Surrogate-model predictions for materials that may not exist (not first-principles results)

formula, space group, method, bare plasma frequency ω_pl [eV]
In₃Nb₂, Fdd2, ML-r2SCAN, 2.67
Ti₂B, I4/mcm, ML-r2SCAN, 3.86
Yb8Er4Mn18Zn15, P21, ML-r2SCAN, 1.27
Te₂AsPdPt₄, Pma2, ML-r2SCAN, 3.91
SnAlAg₂Te₄, P3̄m1, ML-r2SCAN, 2.62
Cu₅Ga₇Tl₇Sc₅, P4/mnc, ML-r2SCAN, 3.12
Ga₃Al₁₇La₄S₃, P1, ML-r2SCAN+rVV10, 3.18
BaSrMg4Sc4Pd10, P3m1, ML-r2SCAN, 3.81